Surrogate-model predictions

Formula, Functional, Remark, Result
Pm-3m TiRu(100) on Fm-3m CaSe(100), estimated r2SCAN+rVV10, this method failed a lab check: work of separation, interface separation energy 1.68 J/m^2
face-centered cubic Al(111) deposited on orthorhombic LaBO3(101), estimated r2SCAN+rVV10, this method failed a lab check: work of separation, interface separation energy 0.62 J/m^2
F-43m LiAlGe(110) on Fd-3m MgSc2S4(110), estimated r2SCAN+rVV10, -, interface separation energy 0.88 J/m^2
tetragonal PbClF(001) deposited on cubic ScN(100), estimated r2SCAN+rVV10, -, interface separation energy 0.41 J/m^2
orthorhombic Ba2PdF6(100) deposited on orthorhombic Ba2In2O5(100), estimated r2SCAN+rVV10, -, interface separation energy 1.81 J/m^2
Au(001) on TiAl-ended Ti3AlN(111) (antiperovskite structure), estimated r2SCAN+rVV10, "this method has passed no lab check, and failed one on pairs that react", work of interfacial separation per unit area 3.83 J/m^2
tetragonal MoSi2(101) deposited on tetragonal Ca4Sb2O(001), estimated r2SCAN+rVV10, this method failed a lab check: work of separation, interface separation energy 1.13 J/m^2
Cd(0001) in contact with HfSi2(111) (C49 structure), estimated r2SCAN+rVV10, "this method has passed no lab check, and failed one on pairs that react", work of interfacial separation per unit area 1.31 J/m^2
Fe(110) in contact with LaGaO3(010) (orthorhombic perovskite structure), estimated r2SCAN+rVV10, this method failed a lab check: a work of adhesion's change between two substrates, work of interfacial separation per unit area 2.29 J/m^2
monoclinic Nb6C5(11-1) deposited on tetragonal CuAl2(101), estimated r2SCAN+rVV10, -, interface separation energy 3.15 J/m^2
Cu(111) in contact with N-terminated TaN(11−21) (ε-TaN structure), estimated r2SCAN+rVV10, "this method has passed no lab check, and failed one on pairs that react", work of interfacial separation per unit area 2.4 J/m^2
hexagonal SrIn2P2(0001) deposited on high-temperature BaGeO3(001), estimated r2SCAN+rVV10, -, interface separation energy 0.59 J/m^2